Estimated by a model fitted to DFT

- orthorhombic CaTi2O4(001)/CsCl-type PrHg(111): surrogate r²SCAN+rVV10 work of separation 1.83 J/m²